Machine-learning estimates, not calculations

cubic Na (100)/orthorhombic ScGe (001) interface
functional: ML-estimated r2SCAN+rVV10
work of separation: 0.79 J m-2

tetragonal ZrSiO₄ (100)/monoclinic Ag₂SiS₃ (101̄) interface
functional: ML-estimated r2SCAN+rVV10
work of separation: 0.33 J m-2

P63/mmc Ti(10-11) on Im-3m Cs(110)
functional: ML-estimated r2SCAN+rVV10
work of separation: 0.78 J m-2

cubic LuMg (100)/trigonal GeO₂ (011̄1) interface
functional: ML-estimated r2SCAN+rVV10
remark: this method failed a lab check: work of separation
work of separation: 4.1 J m-2

cubic Fe₄N (111)/rhombohedral CaMgC₂O₆ (101̄4) interface
functional: ML-estimated r2SCAN+rVV10
remark: this method failed a lab check: work of separation
work of separation: 0.82 J m-2

hexagonal Zr₅Al₃C (101̄0)/tetragonal AlGaAs₂ (100) [zincblende (110)] interface
functional: ML-estimated r2SCAN+rVV10
remark: this method failed a lab check: work of separation
work of separation: 2.06 J m-2

orthorhombic Pd₇Se₄ (010)/tetragonal CuInSe₂ (101) interface
functional: ML-estimated r2SCAN+rVV10
remark: this method failed a lab check: work of separation
work of separation: 1.19 J m-2

Al(111) on Ta-ended Ta2AlC(0001) (211 MAX structure)
functional: ML-estimated r2SCAN+rVV10
remark: this method has passed no lab check, and failed one on pairs that react
work of separation: 3.96 J m-2

cubic HoMg (100)/hexagonal Ho (101̄0) interface
functional: ML-estimated r2SCAN+rVV10
work of separation: 1.95 J m-2

hexagonal Ti₂AlC (0001)/cubic Mg₂Ge (111) interface
functional: ML-estimated r2SCAN+rVV10
remark: this method failed a lab check: work of separation
work of separation: 2.05 J m-2

hexagonal Tm (0001)/cubic NiMnSb (111) interface
functional: ML-estimated r2SCAN+rVV10
work of separation: 2.82 J m-2

tetragonal MgSiAs₂ (001)/cubic ZnGa₂O₄ (100) interface
functional: ML-estimated r2SCAN+rVV10
work of separation: 2.94 J m-2

tetragonal Mo₅Si₃ (110)/orthorhombic Y₄C₅ (010) interface
functional: ML-estimated r2SCAN+rVV10
work of separation: 3.62 J m-2

tetragonal BaWO₄ (001)/orthorhombic AlInN₂ (100) [wurtzite (11-20)] interface
functional: ML-estimated r2SCAN+rVV10
work of separation: 1.79 J m-2

rhombohedral Y₂C (0001)/trigonal PtSe₂ (0001) interface
functional: ML-estimated r2SCAN+rVV10
work of separation: 2.8 J m-2

monoclinic Ni₅Ge₃ (100)/hexagonal MoP (101̄1) interface
functional: ML-estimated r2SCAN+rVV10
work of separation: 3.72 J m-2

interface between Ti (0001) and B-terminated aluminium diboride-type ScB₂ (0001)
functional: ML-estimated r2SCAN+rVV10
remark: this method has passed no lab check, and failed one on pairs that react
work of separation: 7.07 J m-2

Pm-3m Sc3InN(100) on Pm-3m TbZn(100)
functional: ML-estimated r2SCAN+rVV10
work of separation: 2.38 J m-2

trigonal SiTe₂ (0001)/trigonal Ag₂F (011̄1) interface
functional: ML-estimated r2SCAN+rVV10
work of separation: 0.78 J m-2

cubic ScAs (100)/hexagonal MoN (101̄0) interface
functional: ML-estimated r2SCAN+rVV10
work of separation: 2.05 J m-2

rhombohedral As (0001)/rhombohedral NiCl₂ (0001) interface
functional: ML-estimated r2SCAN+rVV10
remark: this method failed a lab check: work of separation
work of separation: 0.24 J m-2

hexagonal Ti₃SiC₂ (0001)/cubic V₃Sb (100) interface
functional: ML-estimated r2SCAN+rVV10
work of separation: 4.1 J m-2

cubic Pd₃Sn (100)/monoclinic Ni₃Sn₄ (100) interface
functional: ML-estimated r2SCAN+rVV10
work of separation: 3.26 J m-2

tetragonal FePt (001)/tetragonal K₂PdCl₄ (100) interface
functional: ML-estimated r2SCAN+rVV10
remark: this method failed a lab check: work of separation
work of separation: 0.09 J m-2